Estimates for ideal, clean interfaces

cubic trivanadium silicide (100) on top of β-Mo<sub>2</sub>N (001)
functional: ML-r²SCAN+rVV10
work of separation: 3.9 J/m²

R-3c Ni3C(01-12) on Fm-3m NaH(100)
functional: ML-r²SCAN+rVV10
remark: this method failed a lab check: work of separation
work of separation: 1.9 J/m²

orthorhombic trinickel boride (010) on top of cubic strontium sulfide (100)
functional: ML-r²SCAN+rVV10
remark: this method failed a lab check: work of separation
work of separation: 2 J/m²

P212121 ZnO2H2(010) on R-3m B(10-11)
functional: ML-r²SCAN+rVV10
work of separation: 3.3 J/m²